Estimates for ideal, clean interfaces

Nb(111) (Im-3m)/RbTbS2(10-14) (R-3m) junction | ML-estimated r2SCAN+rVV10 (remark: this method failed a lab check: work of separation) | work of separation per unit area 1.7 J m-2
Fddd Ag2SO4(001) on Fm-3m K2S(111) | ML-estimated r2SCAN+rVV10 | work of separation per unit area 0.5 J m-2
BiAlO3(11-20) (R3c)/MgF2(100) (P42/mnm) junction | ML-estimated r2SCAN+rVV10 | work of separation per unit area 1.7 J m-2
Pm-3m Sr3SnO(110) on P21/c Sr2B2O5(101) | ML-estimated r2SCAN+rVV10 (remark: this method failed a lab check: work of separation) | work of separation per unit area 1.4 J m-2
CoSn2(100) (I4/mcm)/CoSi2(110) (Fm-3m) junction | ML-estimated r2SCAN+rVV10 | work of separation per unit area 1.8 J m-2
Be(0001) (P63/mmc)/MgCN2(11-20) (R-3m) junction | ML-estimated r2SCAN+rVV10 (remark: this method failed a lab check: work of separation) | work of separation per unit area 0.6 J m-2
Al(111) on Bi2O3(010) (bismite structure) | ML-estimated r2SCAN+rVV10 (remark: this method failed a lab check: a work of adhesion's change between two substrates) | interface separation energy 1 J m-2
Pt2Te3(0001) (R-3m)/WSi2(110) (I4/mmm) junction | ML-estimated r2SCAN+rVV10 | work of separation per unit area 1.2 J m-2